| Formula | Space group | System | Functional | Remark | Result |
|---|---|---|---|---|---|
| Ba2SnO4 (barium orthostannate) | I4/mmm | hydrogen interstitial defect | an ML model of the study of a defect (r²SCAN, against HSE06's band edges) | further charges may be stable | mid-gap defect formation energy in the most favourable chemical-potential limit 0.55 eV |
| CdZnSi2P4 | I-4 | magnesium interstitial defect | an ML model of the study of a defect (r²SCAN, against HSE06's band edges) | further charges may be stable | mid-gap defect formation energy in the most favourable chemical-potential limit 2.31 eV |
| SnTi2O6 | C2/c | titanium on the tin site, optimal growth conditions for forming the defect | ML-r²SCAN with HSE06 band edges | further charges may be stable | formation energy with the Fermi level at midgap 0.11 eV |
| SiSnGe2Se6 | C2/m | missing germanium atom, optimal growth conditions for forming the defect | ML-r²SCAN with HSE06 band edges | further charges may be stable | formation energy with the Fermi level at midgap 0.63 eV |
| Mg2(BO3)F | Pnma | silicon replacing boron, optimal growth conditions for forming the defect | ML-r²SCAN with HSE06 band edges | further charges may be stable | formation energy with the Fermi level at midgap 2.11 eV |
| LiCaSb | Pnma | interstitial H | an ML model of the study of a defect (r²SCAN+rVV10, against HSE06's band edges) | further charges may be stable | mid-gap defect formation energy in the most favourable chemical-potential limit 1.08 eV |
| Ag3PS4 (silver thiophosphate) | Pmn2_1 | aluminum replacing silver, optimal growth conditions for forming the defect | ML-r²SCAN with HSE06 band edges | further charges may be stable | formation energy with the Fermi level at midgap 2.24 eV |
| MgAgP | F-43m | silver interstitial, optimal growth conditions for forming the defect | ML-r²SCAN+rVV10 with HSE06 band edges | further charges may be stable | formation energy with the Fermi level at midgap 1.50 eV |
| Ge7Si25 | P1 | Ga on Ge's site, in the growth that favours it most | ML-r²SCAN with HSE06 band edges | further charges may be stable | formation energy with the Fermi level at midgap 0.27 eV |
| pyrite-type magnesium fluoride | - | selenium replacing fluorine | an ML model of the study of a defect (r²SCAN, against HSE06's band edges) | further charges may be stable | mid-gap defect formation energy in the most favourable chemical-potential limit 4.46 eV |
| Ag2Ga2TeS3 | C2 | gallium on the silver site, optimal growth conditions for forming the defect | ML-r²SCAN+rVV10 with HSE06 band edges | further charges may be stable | formation energy with the Fermi level at midgap 1.15 eV |
| Sr2ZnP2 | Cmc2_1 | nickel interstitial defect | an ML model of the study of a defect (r²SCAN+rVV10, against HSE06's band edges) | further charges may be stable | mid-gap defect formation energy in the most favourable chemical-potential limit 1.38 eV |